a-As54Sb23Se23 (at.%) by ML-r2SCAN (remark: a learned potential made the glass) => ε(0) 22.6